Estimates for ideal, clean interfaces

α-V3S (101) on hexagonal AuSn (10-10) by ML-predicted r2SCAN+rVV10 -> work of separation 2.3 J/m^2
perovskite Ti3AlN (100) on tetragonal PrOI (001) by ML-predicted r2SCAN+rVV10 (remark: this method failed a lab check: work of separation) -> work of separation 0.61 J/m^2
CsCl-type ErMg (100) on hexagonal InN (11-20) by ML-predicted r2SCAN+rVV10 (remark: this method failed a lab check: work of separation) -> work of separation 3.31 J/m^2
F-43m AgI(110) on Amm2 BaTiO3(010) by ML-predicted r2SCAN+rVV10 -> work of separation 0.41 J/m^2
hexagonal ZrB2 (10-11) on cubic SnTe (110) by ML-predicted r2SCAN+rVV10 (remark: this method failed a lab check: work of separation) -> work of separation 1.51 J/m^2
P63/mmc La(0001) on P63/mmc Os(0001) by ML-predicted r2SCAN+rVV10 -> work of separation 3.74 J/m^2
Fm-3m Fe3Si(110) on Pm-3m CsPbBr3(110) by ML-predicted r2SCAN+rVV10 (remark: this method failed a lab check: work of separation) -> work of separation 0.92 J/m^2
trigonal Ag2BaS2 (0001) on matlockite-type BaHBr (001) by ML-predicted r2SCAN+rVV10 -> work of separation 0.37 J/m^2